Machine-learning estimates, not calculations

P3121 IrGe4(0001) on P63/mmc K3Sb(0001) by ML-r2SCAN+rVV10 (remark: this method failed a lab check: work of separation) => work of separation 1.18 J/m²
orthorhombic Pd7Se4(100)/orthorhombic Rh2O3(100) by ML-r2SCAN+rVV10 (remark: this method failed a lab check: work of separation) => work of separation 1.91 J/m²
hexagonal AlB2(0001)/orthorhombic Rb2PtS2(001) by ML-r2SCAN+rVV10 (remark: this method failed a lab check: work of separation) => work of separation 0.59 J/m²
tetragonal NbGa3(001)/W(111) (Im-3m) by ML-r2SCAN+rVV10 => work of separation 4.35 J/m²
rhombohedral CaPtF6(01-12)/hexagonal GaN(11-20) by ML-r2SCAN+rVV10 => work of separation 0.91 J/m²
hexagonal TaSi2(10-10)/TiSi2(111) (Fddd) by ML-r2SCAN+rVV10 => work of separation 2.86 J/m²
scheelite-type CaMoO4(001) covered by Cu3Au(111) by ML-r2SCAN+rVV10 (remark: this method failed a lab check: a work of adhesion's change between two substrates) => work of separation 0.51 J/m²
hexagonal MoSe2(0001)/orthorhombic BaAu2P4(011) by ML-r2SCAN+rVV10 => work of separation 0.36 J/m²
P21/m Pt6Si5(001) on F-43m GaSb(110) by ML-r2SCAN+rVV10 (remark: this method failed a lab check: work of separation) => work of separation 1.74 J/m²
cubic Ir(110)/rhombohedral Bi4Se3(0001) by ML-r2SCAN+rVV10 => work of separation 2.32 J/m²
cubic LaMg3(110)/rhombohedral LaAlO3(11-20) by ML-r2SCAN+rVV10 (remark: this method failed a lab check: work of separation) => work of separation 1.77 J/m²
cubic Cs2TeCl6(110)/cubic Ge(111) by ML-r2SCAN+rVV10 => work of separation 0.48 J/m²
Fddd TiSi2(010) on I41/amd WB(001) by ML-r2SCAN+rVV10 => work of separation 3.28 J/m²
P4/mbm V3B2(100) on P21/c Co2Al9(101) by ML-r2SCAN+rVV10 => work of separation 4.22 J/m²
cubic Nb(110)/hexagonal Cr2AlC(0001) by ML-r2SCAN+rVV10 => work of separation 5 J/m²
cubic Nb3Ge(100)/triclinic Mg2V2O7(010) by ML-r2SCAN+rVV10 (remark: this method failed a lab check: work of separation) => work of separation 1.92 J/m²
cubic AlSb(100)/tetragonal Cs2HgO2(001) by ML-r2SCAN+rVV10 => work of separation 0.9 J/m²
cubic ZrB12(111)/cubic Ir(111) by ML-r2SCAN+rVV10 => work of separation 5.7 J/m²
cubic Na(111)/cubic Ti3InN(110) by ML-r2SCAN+rVV10 => work of separation 1.22 J/m²
cubic LaP(100)/cubic Ag3PO4(100) by ML-r2SCAN+rVV10 => work of separation 1.85 J/m²
hexagonal YbSi2(10-11)/cubic ScPdSb(110) by ML-r2SCAN+rVV10 (remark: this method failed a lab check: work of separation) => work of separation 1.72 J/m²
cubic YH2(111)/tetragonal In(110) by ML-r2SCAN+rVV10 => work of separation 1.36 J/m²
P6/mmm YCu5(10-10) on P63mc CuI(10-10) by ML-r2SCAN+rVV10 (remark: this method failed a lab check: work of separation) => work of separation 1.33 J/m²
cubic CuI(110)/orthorhombic Zn2SnO4(001) [spinel (100)] by ML-r2SCAN+rVV10 => work of separation 0.82 J/m²